formula & space group & system & functional & remark & result \\
\hline
GeNi$_2$Pd$_3$ & #26 & - & ML-r²SCAN+rVV10 & - & K$_0$ 191 GPa \\
amorphous SiO$_2$/HfO$_2$ gate stack with 50% Pm–50% Ge oxide dipole layer & - & - & ML-DFT-r2SCAN & a learned potential made the glass; this method failed a lab check; the HfO2 is largely crystalline & V$_{th}$ shift -0.292 V \\
CaLa$_2$Se$_3$ & #164 & - & ML-r²SCAN+rVV10 & - & shear modulus μ 34.8 GPa \\
AgMg2InS4 & I-42m & Ag and Mg on each other's sites, charge: 0 & ML-DFT-r2SCAN & - & site-exchange energy for two neighboring atoms 0.44 eV \\
amorphous Si$_{0.84}$Sc$_{0.16}$O$_{1.92}$ & - & - & an ML model of a learned potential & - & volumetric mass density 2.34 g/cm³ \\
HfGe2 on InGaAs2(110) & - & - & ML-DFT-r2SCAN & - & interface energy 0.49 J m-2 \\
Ag$_5$InSn & #15 & single Ag ↔ Sn site swap, charge: 0 & ML-DFT-r2SCAN & - & site-exchange energy for two neighboring atoms 0.20 eV \\
film of Sr (111) on wurtzite-type BeO (11$\bar{2}$0) & - & - & ML-r²SCAN+rVV10 & this method failed a lab check & reversible work per unit area to separate the interface into two free surfaces 0.50 J m-2 \\
Zr4C2AsTe & P-6m2 & - & ML-DFT-r2SCAN & - & heat of formation -1.11 eV/atom \\
amorphous Si36Se26Al38 & - & - & ML-DFT-r2SCAN & a learned potential made the glass & ε(0) 11.9 \\
LiRh$_4$Ru$_7$ & #187 & - & ML-DFT-r2SCAN & - & shear modulus μ 125 GPa \\
amorphous Ca69Ba26Pd5 & - & - & ML-DFT-r2SCAN & a learned potential made the glass & volumetric mass density 2.73 g/cm³ \\
CoSi on amorphous ZrO2 & - & - & ML-DFT-r2SCAN & a learned potential made the glass; this method failed a lab check & effective work function of the metal on the dielectric 4.13 eV \\
MgSe$_2$Y & #10 & neutral vacant Mg site, Mg-rich limit & ML-DFT-r2SCAN & - & formation enthalpy -0.01 eV \\
amorphous Ti$_{0.41}$Ge$_{0.36}$Nb$_{0.18}$Al$_{0.05}$O$_{2.065}$ & - & - & ML-r²SCAN with HSE06's shift & a learned potential made the glass; this method failed a lab check & estimated optical band gap (Tauc) 4.33 eV \\
LaOsGa3 & I4mm & (101) surface & ML-DFT-r2SCAN & - & surface energy per unit area 1.27 J m-2 \\
FeGa2Se4 & P-3m1 & (0001) surface & ML-r²SCAN+rVV10 & - & workfunction 4.08 eV \\
monolayer WSe$_2$/TaN (110) interface & - & - & ML-r²SCAN+rVV10 & - & work of adhesion W$_{adh}$ for rigid separation 1.20 J m-2 \\
Au$_3$MgZn$_2$ & #123 & - & ML-DFT-r2SCAN & - & K$_0$ 116 GPa \\
amorphous Zr51Ta49 oxide & - & - & ML-DFT-r2SCAN & a learned potential made the glass & ε(0) 21.3 \\
BaCa$_2$Co$_3$Sn$_3$ & #4 & - & ML-r²SCAN+rVV10 & - & heat of formation -0.28 eV/atom \\
MoSi$_2$ (001) (I4/mmm) on an Ir (111) (Fm$\bar{3}$m) substrate, fit 2 & - & - & ML-r²SCAN+rVV10 & this method failed a lab check & work per unit area to separate the interface into two free surfaces 4.93 J m-2 \\
PtTiO4 & P21 & - & ML-r²SCAN+U & - & estimated band gap 1.04 eV \\
AlCrGa$_2$Mo$_2$Ni$_{12}$ & #69 & - & ML-DFT-r2SCAN & - & Drude plasma frequency 2.34 eV \\
Mg$_5$Pd$_6$Y$_7$Zn$_4$ & #156 & - & ML-DFT-r2SCAN & - & heat of formation -0.61 eV/atom \\
Rb6PdGe2S8 & C2/m & at 300 K & ML-DFT-r2SCAN & - & lattice thermal conductivity κ$_{pure}$ of isotopically pure material 0.61 W/mK \\
NbOF3 & P-1 & - & ML-r²SCAN and r²SCAN+rVV10 & - & optical permittivity ε$_{opt}$ 2.80 \\
Si3Ag6Sn3Ge3SeS8 & P21 & interstitial Ag & an ML model of the study of a defect (r²SCAN, against HSE06's band edges) & further charges may be stable & defect formation energy at mid-gap under the most favorable growth conditions 0.78 eV \\
Ge$_3$Zn$_2$ & #116 & - & ML-DD-RSH-CAM with spin-orbit coupling & - & estimated band gap 0.64 eV \\
Au$_{21}$Pd$_7$Y$_4$Zn$_{20}$ & #44 & - & ML-DFT-r2SCAN & - & Drude plasma frequency 4.00 eV \\
Ag3TaSe4 & P-43m & - & ML-r²SCAN+rVV10 & - & isotopically pure average lattice thermal conductivity at 300 K (r2SCAN, BTE) 1.71 W/mK \\
monolayer SnO/TiC (100) interface & - & - & ML-r²SCAN+rVV10 & - & work of adhesion W$_{adh}$ for rigid separation 0.77 J m-2 \\